Surrogate-model predictions for real and hypothetical materials (not first-principles results)

At the ML-DFT-r2SCAN level, Ca<sub>12</sub>La<sub>3</sub>YAg<sub>6</sub>Sn<sub>2</sub> [Cmmm, No. 65] shows a rms Fermi velocity of 2.45 ×10⁵ m/s.
According to ML-DFT-r2SCAN, Mn<sub>6</sub>Ga<sub>2</sub>C [P4/mmm, No. 123] has a rms Fermi velocity of 3.40 ×10⁵ m/s.
At the ML-r²SCAN+rVV10 level, Al<sub>2</sub>Zn<sub>5</sub>Bi<sub>18</sub>P<sub>12</sub>Rh<sub>3</sub> [P-1, No. 2] shows a rms Fermi velocity of 4.08 ×10⁵ m/s.
At the ML-DFT-r2SCAN level, La<sub>2</sub>YMg<sub>2</sub>Sc<sub>3</sub> [I4mm, No. 107] shows a rms Fermi velocity of 2.53 ×10⁵ m/s.
At the ML-DFT-r2SCAN level, Cu2AuSb2 [C2/c] shows a rms Fermi velocity of 7.40 ×10⁵ m/s.
According to ML-DFT-r2SCAN, Co<sub>3</sub>RuLa<sub>4</sub> [P4/mmm, No. 123] has a rms Fermi velocity of 3.65 ×10⁵ m/s.
At the ML-DFT-r2SCAN level, Fe<sub>2</sub>Yb<sub>3</sub>S [Pm, No. 6] shows a rms Fermi velocity of 1.39 ×10⁵ m/s.
At the ML-DFT-r2SCAN level, SrMnPdP2 [I-4m2] shows a rms Fermi velocity of 4.78 ×10⁵ m/s.
At the ML-DFT-r2SCAN level, Ti<sub>6</sub>Pt<sub>16</sub>Ge<sub>7</sub> [Fm-3m, No. 225] shows a rms Fermi velocity of 2.26 ×10⁵ m/s.
According to ML-DFT-r2SCAN, Y<sub>4</sub>Pd<sub>3</sub>Fe [P4/mmm, No. 123] has a rms Fermi velocity of 4.89 ×10⁵ m/s.
At the ML-DFT-r2SCAN level, Ra<sub>2</sub>Mn<sub>3</sub>Si<sub>2</sub>Ni<sub>2</sub>Pd<sub>3</sub> [Fmm2, No. 42] shows a rms Fermi velocity of 3.70 ×10⁵ m/s.
According to ML-DFT-r2SCAN, La<sub>2</sub>AuSi<sub>3</sub> [Fmmm, No. 69] has a rms Fermi velocity of 3.89 ×10⁵ m/s.
According to ML-DFT-r2SCAN, NaRh<sub>2</sub>(Ge<sub>2</sub>O<sub>7</sub>)<sub>2</sub> [P3m1, No. 156] has a rms Fermi velocity of 1.21 ×10⁵ m/s.
At the ML-DFT-r2SCAN level, Sc2Cr4Ru3O3 [C2/c] shows a rms Fermi velocity of 2.00 ×10⁵ m/s.
At the ML-DFT-r2SCAN level, Ca<sub>3</sub>MgSi<sub>4</sub> [P4/mmm, No. 123] shows a rms Fermi velocity of 5.55 ×10⁵ m/s.
According to ML-DFT-r2SCAN, MgZr4Hf5 [P4/mmm] has a rms Fermi velocity of 3.41 ×10⁵ m/s.